Machine-learning estimates, not calculations

formula	symmetry	case	method	remark	result
zircon-type ZrSiO4	-	complex of substitutional Ca on the Si sublattice and La substituting for Zr	ML-predicted HSE06	shallow levels aren't counted	transition level for -1/-2 relative to the VBM 2.23 eV
bixbyite In2O3	-	H at an interstitial site adjacent to one Be atom in an interstitial position	ML-estimated HSE06	shallow levels aren't counted	energy of the +3/+1 transition above the valence band top 2.42 eV
β-Ga2O3	-	Ag occupying one Ga site with the Ge_Ga substitutional defect as its nearest neighbour	ML-estimated HSE06	shallow levels aren't counted	position of the 0/-1 level above the VBM 1.58 eV
α-Al2O3	-	Be on the Al site paired with a Zn atom occupying an Al site	estimated HSE06	shallow levels aren't counted	ε(0/-1) above the valence band maximum 1.31 eV
diamond cubic Si	Fd-3m	nearest-neighbour configuration of a vacancy on the Si sublattice and a single Ge atom replacing Si	ML-estimated HSE06	shallow levels aren't counted	ε(+1/0) − E_V 0.21 eV
wurtzite ZnO	-	complex of a Sc atom occupying a Zn site and a vacancy on the O site	estimated HSE06	shallow levels aren't counted	ε(+3/+1) above the valence band maximum 1.19 eV
Hf0.5Zr0.5O2 in hafnia's polar orthorhombic form, with Hf and Zr in alternate (001) planes	-	Re substituting for Zr and the Y-on-Zr substitution on neighbouring sites	ML-predicted HSE06	shallow levels aren't counted	location of ε(0/-1) above the valence band edge 3.79 eV
HfO2	Pca21	P on Hf's site next to interstitial vanadium (V, which isn't a vacancy)	surrogate HSE06	shallow levels aren't counted	(3-/4-) level relative to the valence band maximum 5.41 eV